At the ML-r²SCAN level, MnTi3O8 (space group Immm) shows a valence-band hole effective mass of 1.69 m_0.
At the ML-r2SCAN+rVV10 level, TlIn2SbBr6 (space group R3) shows a valence-band hole effective mass of 1.61 m_0.
At the ML-r²SCAN level, Mg5TeS4 (space group I4/mmm) shows a valence-band hole effective mass of 0.79 m_0.
At the ML-r²SCAN level, Ni4As3P3N12O (space group C2/c) shows a valence-band hole effective mass of 4.2 m_0.
According to ML-r2SCAN+rVV10, Rb2AcNpSe4 (space group P2/m) has a valence-band hole effective mass of 1.23 m_0.
According to ML-r2SCAN+rVV10, KAsP2S6 (space group P21) has a valence-band hole effective mass of 2.72 m_0.
According to ML-r2SCAN+rVV10, C8H10Cl2 (space group C2/c) has a valence-band hole effective mass of 4.4 m_0.
At the ML-r²SCAN level, Os2NaKO8 (space group C2/m) shows a valence-band hole effective mass of 18.8 m_0.
At the ML-r2SCAN+U level, CrH3F6 (space group R-3) shows a valence-band hole effective mass of 21.4 m_0.
At the ML-r2SCAN+rVV10 level, C20H36N4O10 (space group P-1) shows a valence-band hole effective mass of 10.4 m_0.
According to ML-r2SCAN+rVV10, S4H14I6As2Pb (space group P21/c) has a valence-band hole effective mass of 0.63 m_0.
At the ML-r2SCAN+rVV10, without spin-orbit coupling, averaged at 300 K, over all directions level, Ra2Si3Au6Se3S8 (space group I222) shows an average hole effective mass of 0.71 m_0.
At the ML-r²SCAN level, TaGaSrO5 (space group C2/c) shows a valence-band hole effective mass of 2.93 m_0.
At the ML-r2SCAN+U level, VMgSrF6 (space group Cccm) shows a valence-band hole effective mass of 33 m_0.
At the ML-r²SCAN level, Li5SbSe4F2 (space group Amm2) shows a valence-band hole effective mass of 1.02 m_0.
At the ML-r2SCAN+rVV10 level, ScZnKTe3 (space group Immm) shows a valence-band hole effective mass of 0.39 m_0.